Neural-network predictions for known or invented materials

ML-r2SCAN meta-GGA predicts that CaAuSi2 (space group Cmcm) has a phonon-limited resistivity at 300 K of 22.6 μΩ cm.
ML-DFT (PBEsol) predicts that TbAl2SiAu2 (space group P4/mmm) has a phonon-limited resistivity at 300 K of 16.8 μΩ cm.
ML-r2SCAN meta-GGA predicts that PdCa3 (space group C2/m) has a phonon-limited resistivity at 300 K of 17.6 μΩ cm.
ML-r2SCAN meta-GGA predicts that PdPt4As2 (space group R-3m) has a phonon-limited resistivity at 300 K of 13.4 μΩ cm.
ML-PBEsol + SOC gives Ba2Au3 (space group Immm) a phonon-limited resistivity at 300 K of 34.1 μΩ cm.
ML-DFT (PBEsol) predicts that Fe3B4 (space group Immm) has a phonon-limited resistivity at 300 K of 30.0 μΩ cm.
ML-r2SCAN meta-GGA predicts that NiVSe4 (space group Cm) has a phonon-limited resistivity at 300 K of 109 μΩ cm.
ML-r2SCAN meta-GGA gives Ti2AlC (space group R3m) a phonon-limited resistivity at 300 K of 13.0 μΩ cm.
ML-DFT (PBEsol) predicts that Ti2SiN (space group P63/mmc) has a phonon-limited resistivity at 300 K of 15.7 μΩ cm.
ML-r2SCAN meta-GGA gives ZrWCu (space group Pnma) a phonon-limited resistivity at 300 K of 40.8 μΩ cm.
ML-r2SCAN meta-GGA predicts that MgSn2As2 (space group R-3m) has a phonon-limited resistivity at 300 K of 59 μΩ cm.
ML-DFT (PBEsol) predicts that Zr2HfIr2Ag (space group Pmn21) has a phonon-limited resistivity at 300 K of 46.3 μΩ cm.
ML-r2SCAN meta-GGA predicts that Zr5Bi3 (space group P63/mcm) has a phonon-limited resistivity at 300 K of 107 μΩ cm.
ML-r2SCAN meta-GGA gives CaFe4Co5Ru5 (space group P6/mmm) a phonon-limited resistivity at 300 K of 51 μΩ cm.
ML-DFT (PBEsol) gives Ge2CrNi (space group Fm-3m) a phonon-limited resistivity at 300 K of 39.4 μΩ cm.
ML-r2SCAN meta-GGA gives YNb4W4N (space group I4/mmm) a phonon-limited resistivity at 300 K of 26.7 μΩ cm.
ML-r2SCAN meta-GGA predicts that FeB2 (space group P6/mmm) has a phonon-limited resistivity at 300 K of 30.5 μΩ cm.
ML-r2SCAN meta-GGA gives Nb2CIn (space group P63/mmc) a phonon-limited resistivity at 300 K of 22.8 μΩ cm.
ML-DFT (PBEsol) gives FeCoSi (space group Pnma) a phonon-limited resistivity at 300 K of 35.1 μΩ cm.
ML-DFT (PBEsol) gives LaO (space group Fm-3m) a phonon-limited resistivity at 300 K of 15.8 μΩ cm.
ML-DFT (PBEsol) gives CaNiGe (space group Pnma) a phonon-limited resistivity at 300 K of 40.1 μΩ cm.
ML-r2SCAN meta-GGA gives Ti4GaSi (space group I422) a phonon-limited resistivity at 300 K of 37.6 μΩ cm.
ML-PBEsol + SOC gives ScB2 (space group P6/mmm) a phonon-limited resistivity at 300 K of 8.0 μΩ cm.
ML-DFT (PBEsol) gives Ca3In2Si6Mo6C5 (space group R3c) a phonon-limited resistivity at 300 K of 108 μΩ cm.
ML-r2SCAN meta-GGA gives Ca2Cu5Zn5 (space group Pmmm) a phonon-limited resistivity at 300 K of 10.2 μΩ cm.
ML-DFT (PBEsol) gives Rh2MnSn (space group Fm-3m) a phonon-limited resistivity at 300 K of 10.7 μΩ cm.
ML-r2SCAN meta-GGA predicts that Sc4Al6Sb3S9 (space group I4mm) has a phonon-limited resistivity at 300 K of 35.6 μΩ cm.
ML-r2SCAN meta-GGA gives ErInAgAu2 (space group Cmcm) a phonon-limited resistivity at 300 K of 19.9 μΩ cm.
ML-r2SCAN meta-GGA predicts that ErSc3 (space group Pmmn) has a phonon-limited resistivity at 300 K of 62 μΩ cm.
ML-PBEsol + SOC predicts that HfTaCP (space group P-6m2) has a phonon-limited resistivity at 300 K of 19.6 μΩ cm.
ML-r2SCAN meta-GGA predicts that InTi4N5 (space group C2/m) has a phonon-limited resistivity at 300 K of 64 μΩ cm.
ML-r2SCAN meta-GGA predicts that Cu5Ge2 (space group R-3m) has a phonon-limited resistivity at 300 K of 9.4 μΩ cm.